Properties predicted by machine learning.

When V2LaHfO6 in P21/c is calculated with ML-r²SCAN, the Fermi-surface rms average of vF is 0.90 ×10⁵ m/s. We ran ML-r²SCAN on Y2Pt4CuFe3 in P-4m2 and found that its imaginary part of the dielectric constant at a wavelength of 633 nm is 20.0. When orthorhombic Mg3Pd4Co3As2 in #65 is calculated with ML-r²SCAN, the unscreened Drude plasma energy is 3.43 eV. When trigonal ZrTi3Cu15P8 in #150 is calculated with ML-r²SCAN, the N(EF) is 0.308 per eV per atom. When tetragonal VRh3Pt2 in #123 is calculated with ML-r²SCAN, the maximum spin moment within an atomic sphere is 0.53 μB. We ran ML-r²SCAN on hexagonal BaLaMg5TaAu5 in #194 and found that its ρ_calc is 8.75 g/cm^3. When tetragonal Ta13Nb2 in #123 is calculated with ML-r²SCAN, the longitudinal wave velocity is 4.24 km s⁻¹. We ran ML-r²SCAN on CeMn2C2 in I4/mmm and found that its worst-axis resistivity scaling figure of merit ρ0 × λ is 26.6 ×10⁻¹⁶ Ω m². We ran ML-r2SCAN with HSE06 band edges on Ge vacancy in LiHgGaGeP4 in I-4 (in the growth that favours it most) (remark: further charges may be stable) and found that its formation energy in the 0 charge state with the Fermi level at the valence band maximum is 1.73 eV. When tetragonal Ti2PtGa8 in #123 is calculated with ML-r²SCAN, the absorption cross section per unit volume of a small sphere in water from 700 to 1350 nm is 4.70 μm²/μm³. When tetragonal Sr2OS in #129 is calculated with ML-r2SCAN+rVV10, the splitting of the top two valence bands is 0.000 eV. When cubic Mg4As6ON12 in #217 is calculated with ML-r²SCAN, the maximum longitudinal g coefficient is 18 mV m/N.